These calculated values have been blurred a little, so none is exact

Q: What does approximate HSE06 give for the Sn_Hf-F_i complex in m-HfO2 (remark: Sn_Hf–F_i can rearrange into a lower defect; F_i can rearrange into a lower defect)?
A: The binding energy with the Fermi level at the conduction band's bottom is 0.35 eV.

Q: What does approximate HSE06 give for Hf on Al's site next to O on N's site in wurtzite AlN (space group P63mc)?
A: The binding energy of the complex formed via Hf_Al(0) + O_N(0) → Hf_Al–O_N(0) is 1.32 eV.

Task: estimate the approximate HSE06 result for a vacant hafnium site beside tantalum substituting for hafnium in Hf0.5Zr0.5O2 in hafnia's polar orthorhombic form, with Hf and Zr in alternate (001) planes (remark: the host may rearrange around Ta_Hf–v_Hf(+1); v_Hf(0) can rearrange into a lower defect; the host may rearrange around v_Hf(0); v_Hf can rearrange into a lower defect).
Answer: complex binding energy, Ta_Hf(+1) + v_Hf(0) → Ta_Hf–v_Hf(+1) 0.09 eV

Task: estimate the approximate HSE06 result for C occupying one Al site immediately neighbouring the Si_Al substitutional defect in α-Al2O3.
Answer: binding energy (attraction positive) for C_Al(+2) + Si_Al(+1) → C_Al–Si_Al(+3) 0.05 eV

Task: estimate the approximate HSE06 hybrid DFT result for a defect pair of a silicon-site vacancy and a vanadium substitutional on silicon in 4H-SiC (space group P6<sub>3</sub>mc, #186) (remark: vanadium_Si–v_Si(0) can rearrange into a lower defect; vanadium_Si–v_Si can rearrange into a lower defect; v_Si can rearrange into a lower defect).
Answer: complex binding energy for neutral defects (energy released on pairing) 1.07 eV

Task: estimate the approximate r2SCAN result for S on interstitial sites with charge +2 in β-Ga2O3.
Answer: migration barrier (along [0 1 0]) 1.17 eV